Machine-learning estimates, not calculations

ML-estimated HSE06 run on ZnTe (space group F-43m), interstitial bromine diffusion, zinc-blende, charge +1 finished: activation energy for migration = 0.68 eV
ML-predicted r2SCAN run on In2O3, diffusing C interstitials, q = -2, bixbyite finished: migration barrier = 1.96 eV
estimated HSE06 run on diamond (C), B at a site normally held by C with Si on the C sublattice as its nearest neighbour (remark: shallow levels aren't counted) finished: 0/-1 ionization level above the VBM = 1.66 eV
estimated r2SCAN run on Al2O3 (space group R-3c), interstitial Sc diffusion, corundum, charge +3 finished: migration energy = 3.66 eV
ML-HSE06 run on 3C-SiC (space group F-43m), B occupying one Si site in the first coordination shell of the Bi-on-Si substitution finished: binding energy (positive if they attract) (B_Si(-1) + Bi_Si(+1) → B_Si–Bi_Si(0)) = 0.69 eV
ML-predicted r2SCAN run on YOF (space group R-3m), Ru interstitial carrying total charge +1, rhombohedral finished: migration barrier = 2.13 eV
ML-estimated HSE06 run on monoclinic HfO2, first-neighbour pair formed by substitutional Si on the Hf site and one K atom in an interstitial position finished: binding energy at E_F = the conduction band's bottom = 1.06 eV
estimated HSE06 run on wurtzite ZnO, complex of beryllium replacing a zinc atom and substitutional sulfur on the oxygen sublattice (remark: shallow levels aren't counted) finished: +2/+1 thermodynamic level below the CBM = 2.32 eV
ML-HSE06 run on diamond-cubic Ge (space group Fd-3m), one Ga atom in place of a host Ge atom adjacent to Cu at an interstitial site finished: binding energy evaluated at the valence band's top = 0.41 eV
ML-estimated HSE06 run on diamond cubic Si, Pd on Si's site next to interstitial Si (remark: shallow levels aren't counted) finished: 0/-1 level, VBM-referenced = 0.96 eV
ML-HSE06 run on quartz-type GeO2, As_O substitution paired with substitutional Ca on the Ge sublattice (remark: shallow levels aren't counted) finished: -1/-2 charge-state transition energy above the VBM = 4.63 eV
estimated HSE06 run on bulk 2H-WSe2, N substituting for Se and the La_W substitutional defect on neighbouring sites (remark: shallow levels aren't counted) finished: transition level above valence band (0/-1) = 0.58 eV
ML-predicted r2SCAN run on MgO (space group Fm-3m), -2 state of diffusing S interstitials, rock-salt finished: migration enthalpy = 1.79 eV
ML-estimated HSE06 run on monoclinic ZrO2, single Ge atom replacing Zr and the Be-on-Zr substitution side by side (remark: shallow levels aren't counted) finished: thermodynamic +1/0 level above the valence band = 0.77 eV
ML-estimated DFT-HSE06 run on cubic BAs, N interstitial defect complexed with a vanadium interstitial defect finished: binding energy E_b (Nᵢ⁰ + vanadiumᵢ⁺ → (Nᵢ–vanadiumᵢ)⁺, isolated defects minus complex) = 1.26 eV
ML-predicted HSE06 run on tetragonal SrTiO3, F at a site normally held by O paired with a single Mn interstitial at nearest-neighbour distance (remark: shallow levels aren't counted) finished: +4/+3 level relative to the VBM = 1.51 eV
ML-estimated r2SCAN run on La2O3 (space group P-3m1), Br interstitial with charge -1, hexagonal finished: migration enthalpy = 0.9 eV
surrogate HSE06 run on monoclinic Ga2O3, substitutional Zr on the Ga sublattice paired with a K_i interstitial finished: binding energy (positive if they attract) (Zr_Ga(+1) + K_i(+1) → Zr_Ga–K_i(+2)) = -0.35 eV
ML-predicted HSE06 run on SiGe, ordered as zinc blende (the real alloy is random), K_Si-Li_i complex (remark: shallow levels aren't counted) finished: 0/-1 ionization level above the VBM = 0.58 eV
ML-HSE06 run on zinc-blende GaAs, interstitial Be next to interstitial Ni finished: Fermi-level-dependent binding energy at the conduction band's bottom = 0.45 eV
ML-predicted HSE06 run on zinc-blende AlAs (space group F-43m), complex of Lu at an Al site and O at an As site finished: binding energy (positive if they attract) (between neutral defects) = 1.03 eV
ML-estimated HSE06 run on rutile TiO2, Fe atom at an interstitial site with charge +2 finished: rate-limiting migration barrier = 1.54 eV
surrogate HSE06 run on α-SnO, Si_Sn-Cr_i pair finished: complex binding energy with E_F at mid-gap = 0.54 eV
ML-predicted HSE06 run on β-Si3N4, interstitial H atom directly beside Be substituting for Si finished: defect-pair binding energy for Be_Si(-2) + H_i(+1) → Be_Si–H_i(-1) = 2.48 eV
ML-estimated HSE06 run on Hf0.5Zr0.5O2 in hafnia's polar orthorhombic form, with Hf and Zr in alternate (001) planes, single Y atom replacing Zr adjacent to an interstitial Co atom finished: binding energy (attraction positive) for Y_Zr(-1) + Co_i(-1) → Y_Zr–Co_i(-2) = 0.07 eV
ML-estimated HSE06 run on cuprite Cu2O, one Sr atom in place of a host Cu atom as a nearest neighbour of Cl occupying one O site (remark: shallow levels aren't counted) finished: location of ε(+2/0) above the valence band edge = 0.72 eV
surrogate HSE06 run on cubic BN, first-neighbour pair formed by Cl at a site normally held by N and Cl at a site normally held by N finished: binding energy (positive if they attract) (Cl_N(0) + Cl_N(+1) → Cl_N–Cl_N(+1)) = 0.73 eV
estimated HSE06 run on Y2O3 (space group Ia-3), +1 state of B(i), bixbyite finished: migration barrier = 1.41 eV
surrogate HSE06 run on rhombohedral LaAlO3, S substituting for O next to an extra, interstitial Ni atom finished: binding energy (Fermi level at the valence band's top) = -2.89 eV
ML-estimated HSE06 run on InGaZnO4 (space group P2/m), complex of substitutional Al on the Ga sublattice and Li replacing an In atom, an ordered alloy (remark: shallow levels aren't counted) finished: ε(-1/-2) referenced to the valence band edge = 1.08 eV
surrogate r2SCAN run on InGaAs2 (space group P-4m2), +1 state of W_i, ordered zinc-blende finished: diffusion barrier = 0.78 eV
ML-HSE06 run on orthorhombic Si2N2O, nearest-neighbour configuration of one W atom in place of a host Si atom and Al on the Si sublattice finished: energy lowering upon pairing, Al_Si(-1) + W_Si(+1) → Al_Si–W_Si(0) = 0.84 eV